Surrogate-model predictions for materials that may not exist (not simulated directly):

With ML-r2SCAN, we obtain for WMnSi in Pnma, #62 a shear modulus of 111 GPa.

With ML-r2SCAN, we obtain for Zr₂TlSi in R-3m, #166 a shear modulus of 51 GPa.